Q: What does ML-r²SCAN give for tetragonal Ga3Ir4Mn (I4/mmm, no. 139)?
A: The energy of formation is -0.49 eV per atom.

Q: What does ML-r2SCAN+rVV10 give for monoclinic SnLa4SbS2 (P2/m, no. 10)?
A: The energy of formation is -1.80 eV per atom.